Estimates, from a fitted model

Table. ML-estimated bandgap [eV].
I-4 Cu1.76Ag0.24ZnSnS4 is 1.5
V3SiSe6 is 0.47
AsNiP is 0.52
Na₀.₅In₅Cu₀.₅S₈ (Fd3̄m, no. 227) is 1.8
LaP₂S₇Tl₂ is 2.8
Ca₂In₂Se₅ is 2.1
Be₃P₂Se₈Si is 2.3
P₀.₈As₀.₂S is 2.6